A fitted model's guesses for possibly hypothetical materials.

an ML model of a dielectric-dependent hybrid+SOC run on NaSb0.25Nb0.75O3/CaGe0.5Sn0.5O3 interface, coherently strained to (001)-oriented LaAl0.75Ga0.25O3 (remark: this method failed a lab check) finished: VBO (first layer − the second layer) = 0.27 eV
an ML model of a dielectric-dependent hybrid+SOC run on β-Ga0.5Al1.5O3/β-Ga0.75Al1.25O3 interface, coherently strained to (−201)-oriented β-Ga2O3 (remark: this method failed a lab check) finished: VBO (first layer − the second layer) = -0.09 eV
an ML model of a dielectric-dependent hybrid+SOC run on silver tantalate/bismuth indate interface, coherently strained to (001)-oriented BaTiO3 (remark: this method failed a lab check) finished: VBO (first layer − the second layer) = -0.21 eV
an ML model of a dielectric-dependent hybrid+SOC run on yttrium scandate/K0.5Na0.5Ta0.25Nb0.75O3 interface, coherently strained to (001)-oriented BaTiO3 (remark: this method failed a lab check) finished: VBO (first layer − the second layer) = -0.13 eV
an ML model of a dielectric-dependent hybrid+SOC run on yttrium scandate/lead titanate interface, coherently strained to (001)-oriented LaLuO3 (remark: this method failed a lab check) finished: VBO (first layer − the second layer) = -0.92 eV
an ML model of a dielectric-dependent hybrid+SOC run on β-Al1.5Ga0.5O3/β-Al1.25Ga0.75O3 on β-AlIn0.25Ga0.75O3(010) (remark: this method failed a lab check) finished: VBO (first layer − the second layer) = -0.07 eV
an ML model of a dielectric-dependent hybrid+SOC run on β-Lu0.75Y0.5Ga0.75O3/β-Ga1.25Al0.75O3 interface, coherently strained to (−201)-oriented β-Al0.5Ga1.5O3 (remark: this method failed a lab check) finished: VBO (first layer − the second layer) = 0.45 eV
an ML model of a dielectric-dependent hybrid+SOC run on SrTi0.75Zr0.25O3/SrSn0.75Hf0.25O3 interface, coherently strained to (001)-oriented AgTaO3 (remark: this method failed a lab check) finished: VBO (first layer − the second layer) = 0.75 eV
an ML model of a dielectric-dependent hybrid+SOC run on barium zirconate/potassium niobate interface, coherently strained to (001)-oriented SrHf0.5Ge0.5O3 (remark: this method failed a lab check) finished: VBO (first layer − the second layer) = -0.30 eV
an ML model of a dielectric-dependent hybrid+SOC run on AgNbO3/Ba0.5Ca0.5Sn0.75Ti0.25O3 on LSAT(001) (remark: this method failed a lab check) finished: VBO (first layer − the second layer) = 1.49 eV
an ML model of a dielectric-dependent hybrid+SOC run on β-AlGaO3/β-AlGa0.5In0.5O3 interface, coherently strained to (001)-oriented β-Ga2O3 (remark: this method failed a lab check) finished: VBO (first layer − the second layer) = -0.17 eV
an ML model of a dielectric-dependent hybrid+SOC run on LaIn0.5Sc0.5O3/calcium stannate interface, coherently strained to (001)-oriented KTaO3 (remark: this method failed a lab check) finished: VBO (first layer − the second layer) = 0.83 eV
an ML model of a dielectric-dependent hybrid+SOC run on β-In0.25Al0.75GaO3/β-In0.5Al1.5O3 interface, coherently strained to (−201)-oriented β-Al0.5Ga1.5O3 (remark: this method failed a lab check) finished: VBO (first layer − the second layer) = 0.08 eV
an ML model of a dielectric-dependent hybrid+SOC run on lanthanum scandate/potassium tantalate interface, coherently strained to (001)-oriented GdScO3 (remark: this method failed a lab check) finished: VBO (first layer − the second layer) = 0.17 eV
an ML model of a dielectric-dependent hybrid+SOC run on β-In0.5Al1.5O3/β-In0.25Al0.75GaO3 interface, coherently strained to (−201)-oriented β-Ga2O3 (remark: this method failed a lab check) finished: VBO (first layer − the second layer) = -0.10 eV
an ML model of a dielectric-dependent hybrid+SOC run on PbTi0.75Hf0.25O3/lead hafnate interface, coherently strained to (001)-oriented AgTaO3 (remark: this method failed a lab check) finished: VBO (first layer − the second layer) = 0.15 eV
an ML model of a dielectric-dependent hybrid+SOC run on LaY0.5Al0.5O3/strontium titanate interface, coherently strained to (001)-oriented Sr0.5Pb0.5Sn0.25Ti0.75O3 (remark: this method failed a lab check) finished: VBO (first layer − the second layer) = -0.38 eV
an ML model of a dielectric-dependent hybrid+SOC run on Na0.5Ag0.5NbO3/Ba0.5Pb0.5TiO3 on SrTiO3(001) (remark: this method failed a lab check) finished: VBO (first layer − the second layer) = -0.34 eV
an ML model of a dielectric-dependent hybrid+SOC run on lead titanate/barium titanate interface, coherently strained to (001)-oriented LaScO3 (remark: this method failed a lab check) finished: VBO (first layer − the second layer) = 0.80 eV
an ML model of a dielectric-dependent hybrid+SOC run on sodium tantalate/sodium antimonate interface, coherently strained to (001)-oriented CaTiO3 (remark: this method failed a lab check) finished: VBO (first layer − the second layer) = 0.57 eV
an ML model of a dielectric-dependent hybrid+SOC run on β-In0.25Al0.75GaO3/β-In0.5Al0.5GaO3 interface, coherently strained to (−201)-oriented β-Ga2O3 (remark: this method failed a lab check) finished: VBO (first layer − the second layer) = -0.37 eV
an ML model of a dielectric-dependent hybrid+SOC run on lead zirconate/yttrium indium oxide interface, coherently strained to (001)-oriented KNbO3 (remark: this method failed a lab check) finished: VBO (first layer − the second layer) = 0.66 eV
an ML model of a dielectric-dependent hybrid+SOC run on β-Ga2O3/β-AlCrO3 interface, coherently strained to (001)-oriented β-Ga2O3 (remark: this method failed a lab check) finished: VBO (first layer − the second layer) = 0.08 eV
an ML model of a dielectric-dependent hybrid+SOC run on SrHf0.5Sn0.5O3/KNbO3 on Ba0.5Sr0.5ZrO3(001) (remark: this method failed a lab check) finished: VBO (first layer − the second layer) = -0.86 eV